{"formula": "ZnAl2Te4", "sg": "I-4", "xc": "ML-r²SCAN+rVV10", "vibrational Helmholtz free energy at 50 K [meV atom⁻¹]": 28}
{"formula": "BiTa2O4", "sg": "Imm2, no. 44", "xc": "ML-r2SCAN", "vibrational Helmholtz free energy at 50 K [meV atom⁻¹]": 59}
{"formula": "Ba3MgGeN4", "sg": "Pnna, no. 52", "xc": "ML-r2SCAN", "vibrational Helmholtz free energy at 50 K [meV atom⁻¹]": 50}
{"formula": "InCuS3", "sg": "Pnma, no. 62", "xc": "ML-r2SCAN", "vibrational Helmholtz free energy at 50 K [meV atom⁻¹]": 37}